1. orthorhombic ZrCrP (Pnma), paired Cr-on-Zr and Zr-on-Cr antisites, charge: 0: ML-r2SCAN meta-GGA energy to exchange two nearby atoms 2.56 eV
2. cubic ZrTi$_{7}$N$_{8}$ (Fm$\bar{3}$m), paired Ti-on-Zr and Zr-on-Ti antisites, charge: 0: ML-r2SCAN meta-GGA energy to exchange two nearby atoms -0.23 eV
3. K3Al3InP10N11 (C2), Al and In on each other's sites, charge: 0: ML-r2SCAN meta-GGA energy to exchange two nearby atoms 1.69 eV
4. monoclinic SrTi$_{6}$H$_{10}$C$_{6}$NO (Pc), paired N-on-H and H-on-N antisites, charge: 0: ML-r2SCAN meta-GGA energy to exchange two nearby atoms -0.12 eV
5. sillenite Bi$_{12}$GeO$_{20}$, paired Bi-on-Ge and Ge-on-Bi antisites, charge: 0: ML-r2SCAN meta-GGA energy to exchange two nearby atoms 1.74 eV
6. TaIn (P4/nmm), In and Ta on each other's sites, charge: 0: ML-r2SCAN meta-GGA energy to exchange two nearby atoms 2.00 eV
7. trigonal SnTe (P$\bar{3}$m1), paired Sn-on-Te and Te-on-Sn antisites, charge: 0: ML-r²SCAN+rVV10 energy to exchange two nearby atoms 1.66 eV
8. monoclinic Sr$_{2}$Pd$_{2}$Zr (C2/c), paired Zr-on-Pd and Pd-on-Zr antisites, charge: 0: ML-r2SCAN meta-GGA energy to exchange two nearby atoms 1.62 eV